Surrogate-model predictions

At the estimated HSE06 level, a nearest-neighbor pair of W in place of one Ga atom and substitutional In on the Ga sublattice in α-GaN shows a binding energy with pair and constituents neutral of 0.05 eV. At the estimated r2SCAN level, the Pd interstitial in the 0 charge state in polar orthorhombic HfO2 shows an energy barrier for diffusion (excluding formation) of 1.21 eV. At the estimated HSE06 level, a complex of substitutional N on the O sublattice and a Nb_Al substitution in alpha-Al2O3 shows a binding energy (positive if they attract) (N_O(0) + Nb_Al(+2) → N_O–Nb_Al(+2)) of 0.22 eV. According to ML-predicted r2SCAN, migration of interstitial carbon in Ga2O3 (C2/m) (β-phase, charge +2) has a migration barrier of 1.25 eV. According to surrogate HSE06, an extra C atom between lattice sites directly beside the Al_Zr substitutional defect in monoclinic ZrO2 (P21/c) has a Fermi-level-dependent binding energy at mid-gap of 2.42 eV. At the surrogate HSE06 level, a nearest-neighbor pair of lithium substituting for zinc and bromine at an oxygen site in InGaZnO4 (P2/m) (an ordered alloy) shows a binding energy (positive if they attract) (between neutral defects) of 3.17 eV. At the ML-estimated HSE06 level, Ga on As's site next to a vacancy of Al in cubic AlAs shows a binding energy for E_F pinned at the conduction band's bottom of -1.07 eV. At the estimated HSE06 level, a Lu atom occupying a Ge site paired with an extra, interstitial Cl atom in quartz-type GeO2 shows a binding energy for E_F pinned at the host's own trapped hole's level of 0.34 eV. According to ML-HSE06, substitutional B on the Sn site with interstitial N as its nearest neighbour in litharge-type SnO has a binding energy (positive if they attract) (B_Sn(0) + N_i(+1) → B_Sn–N_i(+1)) of 1.14 eV. According to ML-predicted HSE06, Se on Ge's site next to a vacancy of Ge in zinc-blende SiGe (an ordered alloy) has a binding energy (positive if they attract) (Se_Ge(+2) + v_Ge(-1) → Se_Ge–v_Ge(+1)) of 1.2 eV. At the ML-HSE06 level, the 1NN complex of substitutional Zn on the Ti site with Zn on the Ti sublattice in tetragonal SrTiO3 (I4/mcm) (remark: shallow levels aren't counted) shows a transition level above valence band (-2/-4) of 1.05 eV. According to ML-estimated HSE06, a complex of interstitial Mn and Ti on the Hf sublattice at nearest-neighbour separation in HfZrO4 (Pc) (an ordered alloy) (remark: shallow levels aren't counted) has a transition level above valence band (+1/0) of 3.49 eV. According to ML-estimated HSE06, the P_Si-Si_i complex in diamond cubic Si (Fd-3m) has a binding energy when E_F lies at the conduction band's bottom of 1.51 eV. According to ML-estimated HSE06, tin substituting for silicon beside aluminum in place of one silicon atom in 4H-SiC has a pair binding energy for a Fermi level at the valence band's top of 0.02 eV. According to estimated HSE06, Ni at a site normally held by Zn paired with one Mg atom in place of a host Zn atom at nearest-neighbour distance in wurtzite ZnO has a binding energy (positive if they attract) (Mg_Zn(0) + Ni_Zn(0) → Mg_Zn–Ni_Zn(0)) of -0.03 eV. At the surrogate HSE06 level, one H atom in an interstitial position and a single I atom replacing O side by side in tetragonal rutile SnO2 shows a binding energy with the Fermi level at mid-gap of -0.22 eV.